# Estimates from a network trained on simulations for materials that may not exist (not calculations)

Formula; Symmetry; System; Theory; Upper cut-off frequency enclosing 90% of the integrated spectral thermal conductivity κ(ω) [cm-1]
CuIn3P2S2; P-4m2; at 300 K; ML-DFT-r2SCAN; 78